Within ML-r²SCAN, CaLa4Pt5 (space group P4/mmm) is found to have an absorption of a small sphere in water (400 to 700 nm) of 17.6 μm²/μm³.

In2PtAl3 (space group P3m1) was studied in ML-r²SCAN, where its absorption of a small sphere in water (400 to 700 nm) equals 10.6 μm²/μm³.

Sr4GeSeS2 (space group P2/m) was studied in ML-r2SCAN+rVV10, where its absorption of a small sphere in water (400 to 700 nm) equals 11.6 μm²/μm³.

Rh2TaZn (space group P4/mmm) was studied in ML-r²SCAN, where its absorption of a small sphere in water (400 to 700 nm) equals 12.2 μm²/μm³.

Within ML-r²SCAN, Sc7Ru4N4 (space group P2_1/c) is found to have an absorption of a small sphere in water (400 to 700 nm) of 16.3 μm²/μm³.

Within ML-r²SCAN, ordered Mg0.5Zn0.5Al2Ga (space group P4/mmm) is found to have an absorption of a small sphere in water (400 to 700 nm) of 4.03 μm²/μm³.

Ca3Ga4Al4 (space group Immm) was studied in ML-r²SCAN, where its absorption of a small sphere in water (400 to 700 nm) equals 10.2 μm²/μm³.

In4Ga15Ag4Pd5Au12 (space group R3m) was studied in ML-r²SCAN, where its absorption of a small sphere in water (400 to 700 nm) equals 15.5 μm²/μm³.

Within ML-r²SCAN, Hf2Zr4Au3N3 (space group I4/mmm) is found to have an absorption of a small sphere in water (400 to 700 nm) of 17.5 μm²/μm³.

Within ML-r²SCAN, Cu2AuGd8 (space group C2/m) is found to have an absorption of a small sphere in water (400 to 700 nm) of 22.0 μm²/μm³.

Bi2In (space group P6_3/mmc) was studied in ML-r²SCAN, where its absorption of a small sphere in water (400 to 700 nm) equals 10.4 μm²/μm³.

Within ML-r²SCAN, BaAu6Sb2 (space group P4/mmm) is found to have an absorption of a small sphere in water (400 to 700 nm) of 17.1 μm²/μm³.